Au₆ZnIn (P4/mmm, #123) by ML-r2SCAN => imaginary part of the interband dielectric function at 0.75 eV 22.8
Mg₈Se (I4/mmm, #139) by ML-r2SCAN => imaginary part of the interband dielectric function at 0.75 eV 85
Y₃Sc₂Mg₃ (Immm, #71) by ML-r2SCAN => imaginary part of the interband dielectric function at 0.75 eV 35.5
HfFeCu2 (R3m) by ML-r2SCAN => imaginary part of the interband dielectric function at 0.75 eV 45.8
AlAgCu₂ (P4/mmm, #123) by ML-r2SCAN => imaginary part of the interband dielectric function at 0.75 eV 18.9
CuGa₆ (P4/mmm, #123) by ML-r2SCAN => imaginary part of the interband dielectric function at 0.75 eV 97
GdCuGe (P6₃/mmc, #194) by ML-r2SCAN => imaginary part of the interband dielectric function at 0.75 eV 14.6
PdIn2 (Cmce) by ML-r2SCAN => imaginary part of the interband dielectric function at 0.75 eV 50.8
Sn₄Se₃O₂ (C2/m, #12) by ML-r2SCAN+rVV10 => imaginary part of the interband dielectric function at 0.75 eV 9.3
PtCo₃Te₈ (C2/m, #12) by ML-r2SCAN+rVV10 => imaginary part of the interband dielectric function at 0.75 eV 26.3
Ba₃La₅Sc₁₀ (Cm, #8) by ML-r2SCAN => imaginary part of the interband dielectric function at 0.75 eV 54
Mg₃In₂Ir (Cmmm, #65) by ML-r2SCAN => imaginary part of the interband dielectric function at 0.75 eV 61
Sr₂YNi₂B₂N₃ (I4/mmm, #139) by ML-r2SCAN => imaginary part of the interband dielectric function at 0.75 eV 6.4
VPt8Sb2 (Immm) by ML-r2SCAN => imaginary part of the interband dielectric function at 0.75 eV 56
NbCuGe₂ (P4/nmm, #129) by ML-r2SCAN => imaginary part of the interband dielectric function at 0.75 eV 24.6
BaSn₄Ga (Cmcm, #63) by ML-r2SCAN => imaginary part of the interband dielectric function at 0.75 eV 69